Surrogate-model predictions

According to ML-estimated r2SCAN+rVV10, CuCrO2(1-102) [R-3m] on a Te(10-10) [P3121] substrate has an interface separation energy of 0.58 J/m^2.
At the ML-estimated r2SCAN+rVV10 level, Cu3Al(021) [Pmmn] on a RbLaO2(10-14) [R-3m] substrate (remark: this method failed a lab check: work of separation) shows an interface separation energy of 0.95 J/m^2.
According to ML-estimated r2SCAN+rVV10, WB(001) [I41/amd] on a CaSc2O4(100) [Pnma] substrate (remark: this method failed a lab check: work of separation) has an interface separation energy of 0.81 J/m^2.
According to ML-estimated r2SCAN+rVV10, Im-3m Cs(100) on P4/mmm CoPt(001) has an interface separation energy of 1.33 J/m^2.
At the ML-estimated r2SCAN+rVV10 level, Cmcm TiSi2(010) on Pm-3m PdCu3(100) shows an interface separation energy of 4.28 J/m^2.
At the ML-estimated r2SCAN+rVV10 level, BaMoO3(100) [Pm-3m] on a Sr2SnS4(100) [Ama2] substrate (remark: this method failed a lab check: work of separation) shows an interface separation energy of 1.07 J/m^2.
According to ML-estimated r2SCAN+rVV10, TiAl(101) in contact with Si-terminated X1 oxyorthosilicate-structured La2SiO5(010) (remark: this method failed a lab check: a work of adhesion's change between two substrates) has a work of interfacial separation per unit area of 1.19 J/m^2.
At the ML-estimated r2SCAN+rVV10 level, PbSe(100) [Fm-3m] on a CaSnF6(11-20) [R-3] substrate shows an interface separation energy of 0.43 J/m^2.
At the ML-estimated r2SCAN+rVV10 level, Pd2Si(0001) [P-62m] on a 6H SiC(0001)B substrate (remark: this method failed a lab check: work of separation) shows an interface separation energy of 3.77 J/m^2.
According to ML-estimated r2SCAN+rVV10, BaF2(110) [Fm-3m] on a CsO(010) [Immm] substrate has an interface separation energy of 0.46 J/m^2.
At the ML-estimated r2SCAN+rVV10 level, Pm-3m ErMg(110) on I4/mcm Ir3Si(101) shows an interface separation energy of 4.28 J/m^2.
According to ML-estimated r2SCAN+rVV10, InP(110) [F-43m] on a CaHI(001) [P4/nmm] substrate has an interface separation energy of 0.23 J/m^2.